formula  symmetry  functional  result
U3Pt3Zn4  I-43d  ML-r2SCAN  energy of the lowest non-ferromagnetic order relative to the ferromagnetic state -23 meV per magnetic atom
Cs2Lu2Nb4Se4O23  P-1  ML-r2SCAN  average elastic wave velocity v_m 2.60 km s⁻¹